Estimated by a model fitted to DFT

Crystal, Method, Remark, Work of separation [J/m²]
YGa2(10-11) [P6/mmm]/CaAg(001) [Cmcm] junction, ML-estimated r2SCAN+rVV10, -, 2.01
P4/nmm SrHBr(001) on P4/nmm LaCuOSe(100), ML-estimated r2SCAN+rVV10, -, 0.4
Au(111) [Fm-3m]/ThOS(001) [P4/nmm] junction, ML-estimated r2SCAN+rVV10, this method failed a lab check: work of separation, 0.81
In(101) deposited on scheelite-type SrMoO4(001), ML-estimated r2SCAN+rVV10, this method failed a lab check: a work of adhesion's change between two substrates, 0.41
BN(110) [F-43m]/Cu3AsS4(010) [Pmn21] junction, ML-estimated r2SCAN+rVV10, -, 0.45
BiVO4(010) [Pbcn]/BaTiF6(10-10) [R-3m] junction, ML-estimated r2SCAN+rVV10, -, 0.45
Pd(100) [Fm-3m]/IrO2(100) [P42/mnm] junction, ML-estimated r2SCAN+rVV10, -, 2.42
ZnRh2O4(110) [Fd-3m]/BN(0001) [P63/mmc] junction, ML-estimated r2SCAN+rVV10, -, 0.75
SiGe(110) [F-43m]/K2HgO2(001) [I4/mmm] junction, ML-estimated r2SCAN+rVV10, -, 0.35
TaB(001) [Cmcm]/SiTe2(01-11) [P-3m1] junction, ML-estimated r2SCAN+rVV10, -, 2.64
Pb(100) [Fm-3m]/Y3Ge5(001) [Fdd2] junction, ML-estimated r2SCAN+rVV10, -, 0.96
Ba2PbO4(001) [I4/mmm]/FeSi(100) [P213] junction, ML-estimated r2SCAN+rVV10, -, 2.41
Fm-3m NaCl(100) on I41/a SrZnF4(001), ML-estimated r2SCAN+rVV10, -, 0.66
Fm-3m TbTe(100) on I-43d Cu15Si4(100), ML-estimated r2SCAN+rVV10, -, 1.56
Sm2O2Te(103) [I4/mmm]/Bi2O2Se(103) [I4/mmm] junction, ML-estimated r2SCAN+rVV10, -, 1.38
Fm-3m Ca(110) on P63/mmc LiO(11-20), ML-estimated r2SCAN+rVV10, this method failed a lab check: work of separation, 3.8